These calculated values have been blurred a little, so none is exact.

For the YIr/diamond (110) metal-semiconductor junction (remark: this method failed its lab check), the approximate r2SCAN with HSE06 band edges hole barrier height is about 1.01 eV.
Going by approximate r2SCAN meta-GGA, the E<sub>f</sub>^vac for migration of the Zn<sub>Ni</sub>–V<sub>Ni</sub> pair in Ni should be about 0.84 eV.
The short answer is that the approximate r2SCAN with HSE06 band edges hole barrier height for the HfRh<sub>3</sub>/Si (111) metal-semiconductor junction (remark: this method failed its lab check) is about 0.23 eV.
Note that the approximate r2SCAN meta-GGA (0/2-) level relative to the valence band maximum for Mg replacing Hf complexed with Sr replacing Hf in monoclinic HfO<sub>2</sub> (P2<sub>1</sub>/c) (remark: the host may rearrange around Mg_Hf–Sr_Hf(0); the host may rearrange around Mg_Hf–Sr_Hf(-2)) is about 0.19 eV.
Property: segregation energy from bulk Al<sub>0.25</sub>Ga<sub>0.75</sub>As; system: Se replacing As at the interface between Al<sub>0.25</sub>Ga<sub>0.75</sub>As and the GaAs(001) substrate (1.56×10¹⁴ cm⁻²); approximate HSE06 hybrid DFT value: 0.02 eV.
As for Al replacing Si complexed with Ge replacing Si in alpha-quartz SiO<sub>2</sub>, the pairing energy (neutral pair from neutral constituents, > 0 is attractive) with approximate HSE06 hybrid DFT comes out at about 0.14 eV.
